Approximate values: calculated results with some random noise added.

Note that the approximate DFT-HSE06 (+1/0) level's depth below the conduction band minimum for a substitutional Ti impurity at the Ga site in monoclinic gallium(III) oxide is 0.81 eV.
Here the lowest total energy found for defects 3.64 Å apart minus that of the nearest pair in the -1 charge state for a defect pair of a substitutional Sn impurity at the Ga site and a substitutional C impurity at the O site in β-gallium(III) oxide is given by approximate DFT-r2SCAN as 0.68 eV.
Next is a defect pair of a substitutional Zr impurity at the Al site and a substitutional F impurity at the O site in sapphire (aluminum oxide) (remark: some electrons of F_O–Zr_Al(-3) may be the host's own), where approximate DFT-HSE06 puts the E_bind (Fermi energy at the conduction band edge, positive if bound) at 2.6 eV.
For interfacial As-site Sb in the AlAs/GaAs(001) heterostructure (1.56×10¹⁴ atoms/cm²), the partitioning energy (bulk AlAs minus bulk GaAs) at the approximate DFT-r2SCAN level of theory is about 0.2 eV.
Applied to a defect pair of a substitutional S impurity at the O site and a substitutional Ba impurity at the Hf site in baddeleyite-type hafnia (remark: the host may rearrange around Ba_Hf(0)), approximate DFT-HSE06 gives the E_bind (neutral pair from neutral constituents, positive if bound) as about 2.97 eV.
Here the ΔSBH for electrons for In for Si in plane 1 (site 1, with 3 Ti and 3 Si as neighbours) at a contact of amorphous Ti0.50Si0.50 on Si, sample 11 is given by approximate r²SCAN (Ansatz, unrelaxed, k points: 4, spin orbit: False) as 0.03 eV.
What does approximate DFT-r2SCAN give for the interface segregation energy with respect to a bulk-like site in Si₀.₇₅Ge₀.₂₅ of As substituting for Ge or Si at the Si₀.₇₅Ge₀.₂₅/Si(110) heterointerface (1.19×10¹⁴ atoms/cm²) (remark: the alloy is an ordered stand-in)? 0.0 eV.
Note that the approximate DFT-HSE06 metastable (+2/+1) level's depth below the conduction band minimum for a defect pair of a substitutional Sr impurity at the Hf site and a substitutional Sr impurity at the Hf site in polar orthorhombic hafnia (Pca2₁, No. 29) (remark: the host may rearrange around Sr_Hf–Sr_Hf(+2)) is about 4.84 eV.
We report the approximate DFT-HSE06 E_bind (neutral pair from neutral constituents, positive if bound) for a defect pair of the H interstitial and a substitutional Re impurity at the Mo site in molybdenite (molybdenum disulphide) (P6₃/mmc, No. 194) (remark: the donor level of Re_Mo is probably too deep) as 0.7 eV.
Entry for LaRh₃/GaN(0001̄) (remark: this method failed its lab check): approximate r²SCAN with HSE06 band edges barrier height Φ_Bp = 1.9 eV.
At the approximate DFT-HSE06 level, the metastable (+6/+5) level relative to the valence band maximum for a defect pair of a substitutional Ti impurity at the In site and a substitutional C impurity at the O site in cubic indium(III) oxide (remark: the host may rearrange around C_O–Ti_In(+5); C_O–Ti_In(+5) may not be converged) is about 0.94 eV.
Q: What is the approximate r²SCAN (VASP, relaxed) segregation energy E_seg from the bulk for a-Ti₀.₃₃Si₀.₆₇/Si (contact sample 3, dopant: In_Si, plane 2, site 1, NN: 4 Si)? A: about -0.8 eV.
